Surrogate-model predictions

{"formula": "Sr(0001) deposited on Nb3Au(100)", "xc": "estimated r²SCAN+rVV10", "ideal work of separation [J/m²]": 2.17}
{"formula": "Cmce BaSiN2(010) on Fm-3m LiBr(110)", "xc": "estimated r²SCAN+rVV10", "ideal work of separation [J/m²]": 0.37}
{"formula": "Ag(111) deposited on ferroelectric orthorhombic ZrO2(100)", "xc": "estimated r²SCAN+rVV10", "remark": "this method failed a lab check: work of separation", "ideal work of separation [J/m²]": 0.7}
{"formula": "Na3AgO2(011) deposited on TeO2(101)", "xc": "estimated r²SCAN+rVV10", "ideal work of separation [J/m²]": 1.08}
{"formula": "Mo(100) deposited on TiRu(110)", "xc": "estimated r²SCAN+rVV10", "ideal work of separation [J/m²]": 4.75}
{"formula": "Cd(10-10) deposited on TaNi3(010)", "xc": "estimated r²SCAN+rVV10", "ideal work of separation [J/m²]": 3.14}
{"formula": "TiAl(101) on an O-terminated PtCoO2(01−11) substrate", "xc": "estimated r²SCAN+rVV10", "remark": "this method has passed no lab check, and failed one on pairs that react", "ideal work of separation [J/m²]": 4.55}
{"formula": "TaMoN(001) deposited on CaSnF6(11-20)", "xc": "estimated r²SCAN+rVV10", "remark": "this method failed a lab check: work of separation", "ideal work of separation [J/m²]": 1.24}
{"formula": "I4/mmm NbGa3(101) on P21212 Pd7Se4(010)", "xc": "estimated r²SCAN+rVV10", "ideal work of separation [J/m²]": 2.87}
{"formula": "YSe(100) deposited on LiI(100)", "xc": "estimated r²SCAN+rVV10", "remark": "this method failed a lab check: work of separation", "ideal work of separation [J/m²]": 0.78}
{"formula": "I4/mmm Ca4P2O(001) on F-43m ThNiSn(110)", "xc": "estimated r²SCAN+rVV10", "ideal work of separation [J/m²]": 1.35}
{"formula": "TiAlN2(001) [rock salt (100)] deposited on Ta(100)", "xc": "estimated r²SCAN+rVV10", "ideal work of separation [J/m²]": 3.25}
{"formula": "Fe(100) deposited on Mg2SiO4(101)", "xc": "estimated r²SCAN+rVV10", "remark": "this method failed a lab check: work of separation", "ideal work of separation [J/m²]": 1.29}
{"formula": "TiSi2(001) [Fddd] deposited on As2Se3(010)", "xc": "estimated r²SCAN+rVV10", "remark": "this method failed a lab check: work of separation", "ideal work of separation [J/m²]": 1.49}
{"formula": "Ca3WO6(10-1) deposited on ZnAl2O4(110)", "xc": "estimated r²SCAN+rVV10", "ideal work of separation [J/m²]": 2.59}
{"formula": "P63/mcm Zr5Al3C(10-10) on F-43m VFeSb(110)", "xc": "estimated r²SCAN+rVV10", "remark": "this method failed a lab check: work of separation", "ideal work of separation [J/m²]": 3.16}